| Formula | Symmetry | Method | ε(0) |
|---|---|---|---|
| TaHfScO6 | P4_2nm | ML-r²SCAN | 29.6 |
| NiCu2GeO5 | C2/m | ML-r2SCAN+U, with HSE06's ε∞ | 8.4 |
| CeSSe | P2_13 | ML-r²SCAN | 29.7 |
| Fe2Ag4Ge2Se9 | P21/c | ML-r²SCAN | 12.2 |
| SrAgBiS3 | P21/m | ML-r2SCAN and r2SCAN+rVV10 | 37.0 |
| SrNa2Cl4 | Cmc2_1 | ML-r²SCAN | 7.4 |
| Ca3TiGa4O11 | I4/mmm | ML-r2SCANh | 21.7 |
| TaP2O7 | P21212 | ML-r2SCAN+U and HSE06 | 7.3 |
| TcLi2Cl6 | P-31m | ML-r²SCAN | 6.9 |
| RhLuBa3O6 | R-3c | ML-r²SCAN | 14.6 |
| Cs2Ho2Sb2O7 | P-3m1 | ML-r²SCAN | 9.3 |
| Zn2MnMg2Te5 | I-4 | ML-r2SCAN+rVV10, with HSE06's ε∞ | 8.4 |
| Al2CaTe4 | I-4 | ML-HSEsol | 10.4 |
| Sn2H2SO | C2/m | ML-r²SCAN | 13.7 |
| Fr2SiB4O9 | C2 | ML-r²SCAN | 6.12 |
| K3BP2 | C2/c | ML-r2SCAN and r2SCAN+rVV10 | 7.7 |
| Cs2MgV2O6Cl2 | Cm | ML-r²SCAN | 7.9 |
| AlBiSe3 | P21/m | ML-r2SCAN and r2SCAN+rVV10 | 19.7 |
| P3N5 | Imm2 | ML-r²SCAN | 9.3 |
| TlRbSiSeS2 | C2/m | ML-r2SCAN and r2SCAN+rVV10 | 12.1 |
| SrSb2O6 | Pnma | ML-r²SCAN | 11.0 |
| AgY5Te8 | I-4 | ML-r²SCAN | 26.2 |
| CdTbKTe3 | Cmcm | ML-r2SCAN and r2SCAN+rVV10 | 12.9 |
| AlMgYGeO6 | Ibca | ML-r2SCAN+U and HSE06 | 11.3 |